Surrogate-model predictions

Zr(0001) coating on YVO$_{4}$(100) (zircon type)
functional: ML-r2SCAN+rVV10
remark: this method failed a lab check: a work of adhesion's change between two substrates
interfacial work of separation: 2.32 J m⁻²

Rh(111) on ZrO2(001) (tetragonal zirconia structure)
functional: ML-r2SCAN+rVV10
remark: this method failed a lab check: a work of adhesion's change between two substrates
interfacial work of separation: 1.5 J m⁻²

hexagonal TaB$_{2}$(0001) covered by hexagonal Ta$_{3}$AlC$_{2}$(0001)
functional: ML-r2SCAN+rVV10
interfacial work of separation: 6.61 J m⁻²

hexagonal Cd(10-11) covered by bcc Na(111)
functional: ML-r2SCAN+rVV10
interfacial work of separation: 0.98 J m⁻²

tetragonal Nb$_{4}$O$_{5}$(100) covered by tetragonal W$_{5}$Si$_{3}$(110)
functional: ML-r2SCAN+rVV10
interfacial work of separation: 3.76 J m⁻²

trigonal Hf$_{2}$N$_{2}$S(0001) covered by hexagonal Ti$_{2}$AlC(0001)
functional: ML-r2SCAN+rVV10
remark: this method failed a lab check: work of separation
interfacial work of separation: 3.48 J m⁻²

B2 HoMg(100) covered by L12 VIr$_{3}$(100)
functional: ML-r2SCAN+rVV10
interfacial work of separation: 4.69 J m⁻²

orthorhombic Ca$_{3}$SiO(110) covered by α-Al(111)
functional: ML-r2SCAN+rVV10
remark: this method failed a lab check: work of separation
interfacial work of separation: 1.2 J m⁻²